These calculated values have been blurred a little, so none is exact.

Turning to substitutional lithium on the gallium site next to substitutional boron on the gallium site in wurtzite GaN (P6₃mc, no. 186) (remark: the host may rearrange around B_Ga–Li_Ga(+1)), the approximate r2SCAN meta-GGA E(+1/0) - E_VBM amounts to about 0.21 eV.
In the case of an oxygen interstitial next to substitutional tin on the indium site in ZnGaInO₄ (P2/m, no. 10, ordered alloy structure), the E(+2/+1) - E_VBM from approximate PBE0 is 0.19 eV.
Approximate HSE06 hybrid DFT | substitutional niobium on the molybdenum site next to substitutional nitrogen on the sulfur site in 2H-MoS₂ | E(-1/-2) - E_VBM | 0.86 eV
The approximate r2SCAN meta-GGA data give the E(+8/+6) - E_VBM for N on O's site next to Ta on Zr's site in monoclinic ZrO2 (P21/c) (remark: N_O–Ta_Zr(+8) may not be converged; N_O–Ta_Zr(+6) may not be converged) as -0.33 eV.
Based on approximate HSE06 hybrid DFT, the E(+3/+2) - E_VBM for substitutional hafnium on the aluminum site next to substitutional carbon on the oxygen site in α-Al₂O₃ is estimated at 2.47 eV.
Entry for the oxygen vacancy next to substitutional silicon on the yttrium site in cubic Y₂O₃ (Ia3̄, no. 206): approximate r2SCAN meta-GGA E(+1/-1) - E_VBM = about 3.66 eV.
